## Ibam SiS2(100) on I-42m Cu2WS4(001)
ML-r2SCAN+rVV10 results
remark: this method failed a lab check
work per unit area to separate the interface into two free surfaces: 0.18 J m-2